# Properties predicted by machine learning for known or invented materials (not simulated directly)

With ML-DD-RSH-CAM, we obtain for the point defect V_{O} in Sc₂Ba₃O₅Se in P4/mmm (remark: further charges may be stable) a transition level above valence band (+1/0) of 3.2 eV. With ML-HSE, we obtain for the point defect Al_{Se} in Al₂Se₃ in Cc (remark: further charges may be stable) a transition level above valence band (+1/0) of 1.7 eV. With ML-r2SCAN with HSE06 band edges, we obtain for the point defect Be_{B} in Sr₆CaZrB₆O₁₈ in R3̄ (remark: further charges may be stable) a transition level above valence band (+1/0) of 1.0 eV. Calculations on a Nd-on-Ag substitution in AgCd₂AlTe₄ (silver cadmium aluminum telluride) in I-42m, tetragonal with ML-r2SCAN+rVV10 with HSE06 band edges (remark: further charges may be stable; 4f levels left out) yield a transition level above valence band (+1/0) of 1.6 eV. Calculations on the point defect P_{Se} in CdCa₄Se₅ in R3m with ML-r2SCAN+rVV10 with HSE06 band edges (remark: further charges may be stable) yield a transition level above valence band (+1/0) of 0.7 eV. With ML-HSE, we obtain for the point defect O_{N} in AlNiON in Pca2₁ (remark: further charges may be stable) a transition level above valence band (+1/0) of 2.2 eV. With ML-r2SCAN with HSE06 band edges, we obtain for interstitial Zn in CaZn3Se4 in I-42m (remark: further charges may be stable) a transition level above valence band (+1/0) of 2.2 eV. With ML-r2SCAN with HSE06 band edges, we obtain for the point defect Si_{Cu} in Cu₂SiSeO₂ in Imm2 (remark: further charges may be stable) a transition level above valence band (+1/0) of 1.2 eV. Calculations on Mn at the Y position in Y2(CN2)3 in R-3c with ML-HSE (remark: further charges may be stable) yield a transition level above valence band (+1/0) of 0.9 eV. With ML-r2SCAN+rVV10 with HSE06 band edges, we obtain for the point defect Nb_{Zr} in ZrHf₃S₈ in R3̄m (remark: further charges may be stable) a transition level above valence band (+1/0) of 1.1 eV. Calculations on the point defect V_{O} in MnH₆C₂P₂O₆ in P1̄ with ML-HSE (remark: further charges may be stable) yield a transition level above valence band (+1/0) of 1.3 eV. Calculations on the point defect Nb_{Se} in NbAg₃Se₄ in Pmn2₁ with ML-DD-RSH-CAM (remark: further charges may be stable) yield a transition level above valence band (+1/0) of 0.9 eV. With ML-HSE, we obtain for the point defect Ni_{Cu} in alpha-AlCuCl₄ (remark: further charges may be stable) a transition level above valence band (+1/0) of 1.4 eV. With ML-r2SCAN with HSE06 band edges, we obtain for O vacancy in C6H5NO5S in P-1 (remark: further charges may be stable) a transition level above valence band (+1/0) of 0.5 eV. Calculations on the point defect Ti_{Al} in Al₄BaO₇ in Pmn2₁ with ML-r2SCAN with HSE06 band edges (remark: further charges may be stable) yield a transition level above valence band (+1/0) of 4.8 eV. Calculations on the point defect Sn_{Mg} in SnMgSbAs in Cc with ML-r2SCAN+rVV10 with HSE06 band edges (remark: further charges may be stable) yield a transition level above valence band (+1/0) of 0.9 eV.